tetragonal Sr4OF6 (space group P42/nmc) was studied in ML-DFT (r2SCAN) (remark: without LO-TO splitting), where its ω_max(Γ) equals 424 cm-1. monoclinic Ag2Ga2SO3 (space group Cm) was studied in ML-DFT (r2SCAN) (remark: without LO-TO splitting), where its ω_max(Γ) equals 703 cm-1. Within ML-r²SCAN+U, monoclinic Ti3Na2Cl8 (space group C2/m) (remark: without LO-TO splitting) is found to have an ω_max(Γ) of 292 cm-1. MgSnN2 (space group I-42d) was studied in ML-DFT (r2SCAN) (remark: without LO-TO splitting), where its ω_max(Γ) equals 652 cm-1. triclinic Pb2CdZnNpBr11 (space group P-1) was studied in ML-r²SCAN+rVV10 (remark: without LO-TO splitting), where its ω_max(Γ) equals 195 cm-1. Within ML-r²SCAN+rVV10, rhombohedral Bi2S3 (space group R-3m) (remark: without LO-TO splitting) is found to have an ω_max(Γ) of 270 cm-1. Y(OH)2Cl (space group P21/m) was studied in ML-hybrid DFT (HSE06) (remark: without LO-TO splitting), where its ω_max(Γ) equals 3775 cm-1. Within ML-DFT (r2SCAN), Hf2WN (space group Immm) (remark: without LO-TO splitting) is found to have an ω_max(Γ) of 584 cm-1. Within ML-r²SCAN+rVV10, orthorhombic PbSrRb2Sb2 (space group Ibam) (remark: without LO-TO splitting) is found to have an ω_max(Γ) of 148 cm-1. Within ML-r²SCAN+U+rVV10, monoclinic NbBr2 (space group C2/m) (remark: without LO-TO splitting) is found to have an ω_max(Γ) of 290 cm-1. pyrochlore Ru2Dy2O7 was studied in ML-DFT (r2SCAN) (remark: without LO-TO splitting), where its ω_max(Γ) equals 706 cm-1. cubic Na4Be3P3O12Cl (space group P-43n) was studied in ML-DFT (r2SCAN) (remark: without LO-TO splitting), where its ω_max(Γ) equals 1162 cm-1.